Task: estimate the ML-DFT-r2SCAN result for a (010) slab of triclinic C8H7O9Tb [P-1] (from the bulk band edges) (remark: 4f levels left out).
Answer: VBM depth below vacuum 6.6 eV

Q: What does ML-DFT-r2SCAN give for a (001) slab of monoclinic SrCaSnP2O8 [P21/m] (from the bulk band edges)?
A: The VBM depth below vacuum is 6.0 eV.

Task: estimate the ML-DFT-HSE06 result for a (10-11) slab of rhombohedral GaScO3 [R-3c] (from the bulk band edges).
Answer: VBM depth below vacuum 7.8 eV

Q: What does ML-DFT-r2SCAN give for a (010) slab of monoclinic LaScO4 [Cm] (from the bulk band edges)?
A: The VBM depth below vacuum is 4.7 eV.

Q: What does ML-r2SCAN+U give for a (101) slab of triclinic Co2Ca2As3PO14 [P1] (from the bulk band edges)?
A: The VBM depth below vacuum is 7.1 eV.

Q: What does ML-DFT-HSE06 give for a (110) slab of tetragonal VTiTbN4 [P4122] (from the bulk band edges) (remark: 4f levels left out)?
A: The VBM depth below vacuum is 4.9 eV.

Q: What does ML-DFT-HSE06 give for a (0001) slab of rhombohedral CdRb4Sb2 [R-3m] (from the bulk band edges)?
A: The VBM depth below vacuum is 2.8 eV.

Q: What does ML-DFT-r2SCAN give for the (0001) surface of CaSnGeO5 [P1] (from the bulk band edges)?
A: The VBM depth below vacuum is 6.8 eV.

Task: estimate the ML-DFT-HSE06 result for a (103) slab of tetragonal Bi2O2S [I4/mmm] (from the bulk band edges).
Answer: VBM depth below vacuum 5.4 eV

Task: estimate the ML-DFT-HSE06 result for the (001) surface of SrAlF5 [Pnma] (from the bulk band edges).
Answer: VBM depth below vacuum 10.0 eV

Q: What does ML-DFT-r2SCAN give for a (0001) slab of trigonal SrClF [P3] (from the bulk band edges)?
A: The VBM depth below vacuum is 8.1 eV.

Q: What does ML-DFT-HSE06 give for the (012) surface of Ag2Ni(NO3)4 [P-1] (from the bulk band edges)?
A: The VBM depth below vacuum is 7.9 eV.

Q: What does ML-DFT-r2SCAN give for the (001) surface of Sr2Li2S3 [C2/m] (from the bulk band edges)?
A: The VBM depth below vacuum is 4.5 eV.

Q: What does ML-DFT-HSE06 give for a (10-1) slab of monoclinic TaLuSr2O6 [P21/c] (from the bulk band edges)?
A: The VBM depth below vacuum is 7.0 eV.

Q: What does ML-DFT-HSE06 give for the (102) surface of LiHo7In14Br8O31 [P4/mmm] (from the bulk band edges) (remark: 4f levels left out)?
A: The VBM depth below vacuum is 6.5 eV.

Task: estimate the ML-DFT-HSE06 result for a (311) slab of cubic TiNa8As4 [Fd-3m] (from the bulk band edges).
Answer: VBM depth below vacuum 3.3 eV

Task: estimate the ML-DFT-HSE06 result for a (10-10) slab of hexagonal InScO3 [P63/mmc] (from the bulk band edges).
Answer: VBM depth below vacuum 6.7 eV

Task: estimate the ML-DFT-r2SCAN result for a (021) slab of orthorhombic Al2Rb2O4 [Pbam] (from the bulk band edges).
Answer: VBM depth below vacuum 5.1 eV

Task: estimate the ML-DFT-HSE06 result for the (100) surface of Ca5Sn2P6 [Pbam] (from the bulk band edges).
Answer: VBM depth below vacuum 3.3 eV

Task: estimate the ML-DFT-HSE06 result for the (10-10) surface of AgMg4Os2H13 [P63/mmc] (from the bulk band edges).
Answer: VBM depth below vacuum 5.6 eV

Task: estimate the ML-r2SCAN+rVV10 result for a (11-20) slab of rhombohedral In4ZnP4S [R3m] (from the bulk band edges).
Answer: VBM depth below vacuum 5.3 eV

Task: estimate the ML-DFT-HSE06 result for a (100) slab of cubic TiGeO4 [P4332] (from the bulk band edges).
Answer: VBM depth below vacuum 9.1 eV

Task: estimate the ML-DFT-HSE06 result for a (032) slab of monoclinic ZnB2O4 [Pc] (from the bulk band edges).
Answer: VBM depth below vacuum 8.6 eV

Task: estimate the ML-r2SCAN+rVV10 result for a (010) slab of orthorhombic WCu6Ba3S8 [Pnma] (from the bulk band edges).
Answer: VBM depth below vacuum 3.8 eV

Q: What does ML-DFT-r2SCAN give for the (10-1) surface of Ba2Cu(OH)6 [P21/c] (from the bulk band edges)?
A: The VBM depth below vacuum is 4.1 eV.

Q: What does ML-DFT-r2SCAN give for a (20-1) slab of monoclinic TiAl4O8 [C2/m] (from the bulk band edges)?
A: The VBM depth below vacuum is 9.3 eV.

Q: What does ML-DFT-HSE06 give for a (101) slab of tetragonal SnZn2SiAs4 [I-4] (from the bulk band edges)?
A: The VBM depth below vacuum is 5.1 eV.

Task: estimate the ML-DFT-HSE06 result for a (10-1) slab of monoclinic Nb3Tm2N3O18 [P21/c] (from the bulk band edges) (remark: 4f levels left out).
Answer: VBM depth below vacuum 9.1 eV

Q: What does ML-DFT-r2SCAN give for a (100) slab of monoclinic BiLaO3 [P21/m] (from the bulk band edges)?
A: The VBM depth below vacuum is 5.0 eV.

Task: estimate the ML-DFT-HSE06 result for a (001) slab of tetragonal NaSrSF [P4/nmm] (from the bulk band edges).
Answer: VBM depth below vacuum 4.9 eV

Q: What does ML-r2SCAN+rVV10 give for a (001) slab of monoclinic BiScBa3Sb2 [C2/m] (from the bulk band edges)?
A: The VBM depth below vacuum is 3.0 eV.

Q: What does ML-DFT-HSE06 give for the (010) surface of Y2FeAlO6 [P21/c] (from the bulk band edges)?
A: The VBM depth below vacuum is 7.3 eV.